Estimates, from a fitted model

# ML-estimated bulk modulus [GPa]; ML-estimated average volume per atom [Å³/atom]; ML-estimated thermal conductivity κ [W/(m K)]; ML-estimated formation enthalpy per atom [eV/atom]; ML-estimated highest zone-centre phonon frequency [cm-1]
Na$_{0.2}$K$_{0.8}$FeO$_{2}$ is 65 15.26 3.55 -1.8 747
Ca$_{2}$Mo$_{2}$O$_{9}$TeTl$_{4}$ is 34 19.39 0.99 -1.9 882
GeNdNi is 100 19.64 6.2 -0.77 237
Nd2HfO5 is 140 15.07 3.14 -3.8 703
C5Se6 is 11 21.7 3.23 0.53 1340
Ag$_{2}$BaLa$_{2}$Se$_{2}$Te$_{3}$ is 43 30.0 0.59 -1.5 177
LuAl2P2 is 80 20.5 14.3 -1.0 429
Ho3Co2Sb5 is 90 22.6 10.1 -0.76 212
Eu2OCl2 is 46 23.8 1.55 -3.0 312
CInN$_{2}$ is 75 14.03 7.7 0.08 2158
hexagonal C$_{2}$CoMo (P-6m2, no. 187) is 290 9.51 30.4 -0.05 795
NOsV$_{2}$ is 300 11.31 26.8 -0.69 555
Ba$_{2}$BrFS is 40 28.1 1.29 -3.1 281
YCrS3 is 90 18.64 1.93 -1.6 370
Co$_{25}$S$_{27}$Zn$_{6}$ is 100 15.67 3.54 -0.56 390
MgH is 43 12.07 71 -0.12 931
COZr$_{2}$ is 220 12.60 37.1 -2.1 585
BiO$_{5}$PrTi is 100 13.62 1.32 -2.8 808
Ge$_{4}$Ir$_{15}$ is 310 14.30 10.3 -0.13 243
Ho$_{0.92}$Tm$_{0.08}$ is 42 31.0 8.5 -0.09 141
Cd2Ta (P6/mmm) is 120 19.16 19.8 0.14 196
tetragonal F$_{4}$KSr (P4/n, no. 85) is 38 16.50 1.97 -3.2 399
CeFe11V is 130 13.22 8.9 -0.05 363
Er$_{4}$O$_{12}$Zr$_{3}$ is 170 12.83 2.09 -3.9 776